Estimates, from a fitted model

For each compound: ML-estimated longitudinal wave velocity [km/sec]; ML-estimated volume per atom [Å³ per atom]; ML-estimated thermal expansion coefficient [10⁻⁶/K]; ML-estimated compression modulus [GPa]
ordered Mg0.5Zn0.5GeSb2 3.98, 29.3, 6.6, 53
cubic IrZrP (F-43m) 5.6, 15.39, 8.0, 214
Ta0.2Ti0.8 4.61, 17.58, 8.3, 110
hexagonal F2 (P6_3/mmc) 2.52, 15.11, 43.2, 3.87
Si2V0.3Cr0.7 8.8, 12.23, 10.8, 174
K8Zn13.97Cu4.03Sb28 3.39, 28.7, 19.7, 37.1
Cu0.8Ag0.2LiTe2 3.12, 23.5, 20.8, 38.0
Te2CO 2.48, 25.0, 25.4, 14.1
ZnTiSb2Pt2 4.24, 19.71, 9.7, 124
PtCrAs 4.23, 15.46, 11.6, 136
LuCu0.7Co0.3Sb 4.22, 20.7, 12.1, 91
PbO0.05S0.95 3.59, 25.8, 21.0, 53
CrTaSe2 4.03, 18.09, 10.3, 88
Li0.96Au0.04ZnAs 4.72, 17.48, 17.4, 59
La2N2O 5.3, 16.54, 11.3, 112
Sc2Se3 4.57, 23.9, 12.2, 56
Cu2Ga0.24Ge0.76Se3 3.85, 21.6, 9.5, 56
ordered Sn1.5Si1.5CrO6 5.6, 12.91, 8.7, 76
Bi2Co2CaSc 3.79, 21.2, 15.3, 71
SiSb0.0037P0.0112C1.017 12.0, 10.44, 2.4, 212
AgAl2LiS4 5.2, 20.4, 7.7, 59
cubic Ni4Sb11.27Sn0.73 (Im-3) 4.28, 22.5, 13.1, 88
PbCa4Li4Cl6O5 4.63, 17.64, 19.4, 42.5
Cd0.05Sr0.95 2.74, 54.1, 23.2, 12.9
Tb0.03Eu0.97S 4.19, 26.5, 14.5, 60
ZnAg2GeTe4 3.35, 29.6, 7.9, 42.5
Zr3GeC2 6.9, 15.05, 7.5, 177
V10Mo2Pb 5.8, 14.53, 8.0, 183
Cu0.3Ag0.7InTe2 3.28, 31.7, 7.7, 37.2
Cu0.45Ag0.55InTe2 3.35, 31.3, 8.0, 37.9
orthorhombic Cu2Ga0.02Ge0.98Se3 (Imm2) 3.71, 21.7, 9.4, 52
SiC1.017Al0.0145Cu0.0004 12.0, 10.41, 2.4, 212